# Learned estimates of DFT results for real and hypothetical materials (not calculations)

a-Te-Se-As (35 at.% Se and 27 at.% As, balance Te); ML-r²SCAN+rVV10 (remark: a learned potential made the glass); Young's modulus E 16.7 GPa
InAlF4 (C2/m); ML-r²SCAN+rVV10; conduction-band effective mass 0.68 m_e
Al5Rh4 (I4/mmm, no. 139), (101) face; ML-DFT (r2SCAN); surface energy γ 1.91 J m-2
TlHg3Cd3SnSb3Te12 (R3, no. 146); ML-r²SCAN+rVV10; predicted Eg 0.96 eV
amorphous C36Si22N24H18 at 2.413 g/cm³; ML-r²SCAN+rVV10 (remark: a learned potential made the glass); formation energy E_f -0.24 eV per atom
Fm-3m Al(111) on Pnma PbCl2(101); ML-r²SCAN+rVV10 (remark: this method failed a lab check); work of separation (WoS) 0.41 J m-2
CoMn3 (C2/m, no. 12), (111) face; ML-DFT (r2SCAN); surface energy γ 1.99 J m-2
Ba5Dy5AlIn (P-43m, no. 215); ML-DFT (r2SCAN); resistivity ρ at 300 K 169 micro-ohm cm
1L SnO/1T-TaS2; ML-r²SCAN+rVV10; unrelaxed work of separation W_sep 0.24 J m-2
SrZrO3/Ba0.5Pb0.5HfO3 interface, (001) orientation, at the in-plane lattice constant of Ba0.5Sr0.5HfO3; an ML model of a dielectric-dependent hybrid + spin-orbit coupling (remark: this method failed a lab check); CBM of the second layer relative to the first layer -0.63 eV
Y3PtZn2 (P4/mmm, no. 123); ML-DFT (r2SCAN); ωp 4.19 eV
As6P4Se5O40 (P31c, no. 159), Sb substitutional on Se; ML-r²SCAN+rVV10 with HSE06 band edges (remark: further charges may be stable); (0/-) CTL above the VBM 2.13 eV
In0.375Ga0.625As/In0.875Al0.125P interface, (001) orientation, at the in-plane lattice constant of GaAs; ML-HSE06 + spin-orbit coupling (remark: this method failed a lab check); VBM of the first layer relative to the second layer 0.55 eV
film of hexagonal MoTe2(0001) on tetragonal Hg2GeSe4(001); ML-r²SCAN+rVV10 with HSE06 band edges; VBM of the film relative to the substrate 0.34 eV
PdSn on AlGaN2(000-1); ML-r²SCAN with HSE06 band edges (remark: this method failed a lab check); n-type Schottky barrier 2.64 eV
YPd2IrGa2 (P-3m1); ML-DFT (r2SCAN); predicted Eg 0.00 eV
KNaP2O2F10 (P1, no. 1), at 300 K; ML-r²SCAN+rVV10; isotopically pure κph 0.77 W m-1 K-1
lithium hexatitanate (C2/m, no. 12), H interstitial defect; ML-hybrid DFT (HSE06) (remark: further charges may be stable); (+/0) CTL above the VBM 3.95 eV
Co(0001)/C(111) (diamond structure); ML-r²SCAN+rVV10 with HSE06 band edges; n-type Schottky barrier 3.94 eV
V2NiY6 (Fmmm, no. 69); ML-DFT (r2SCAN); ωp 1.78 eV
KMgNO4 (I4132, no. 214); ML-DFT (r2SCAN) (remark: without LO-TO splitting); highest-frequency Γ mode without LO–TO splitting 1260 cm⁻¹
CuAsS (I-4), (110) surface; ML-r²SCAN+rVV10; IP 5.05 eV
K(110)/BaO-terminated BaZrO3(001) (cubic perovskite type); ML-r²SCAN+rVV10 with HSE06 band edges; n-type Schottky barrier 0.77 eV
CaNi3AlB (P6/mmm, no. 191); ML-DFT (r2SCAN); ΔHf -0.46 eV per atom
C16H12Sr2O6Ru (P-1); ML-r²SCAN+rVV10; conduction-band effective mass 7.5 m_e
cubic FeRh(100)/orthorhombic GeAsSe(001) Schottky contact; ML-r²SCAN+rVV10 with HSE06 band edges (remark: this method failed a lab check); n-type Schottky barrier 1.30 eV
Zr3B4Bi2 (P-3m1), (0001) surface; ML-DFT (r2SCAN); WF 4.28 eV
Nb2GaAu6 (C2/m, no. 12), (010) face; ML-DFT (r2SCAN); WF 4.80 eV
Ba8AuSb2 (Immm, no. 71); ML-DFT (r2SCAN); ΔHf -0.68 eV per atom
NaBa2AmO6 (Fm-3m, no. 225), B substitutional on O; ML-r²SCAN with HSE06 band edges (remark: further charges may be stable); (+/0) CTL above the VBM 2.24 eV
CaZnCu10Pd (Pmmm, no. 47); ML-DFT (r2SCAN); ωp 5.63 eV
Th2ZrNiCu2Al3 (Amm2); ML-DFT (r2SCAN); ωp 2.63 eV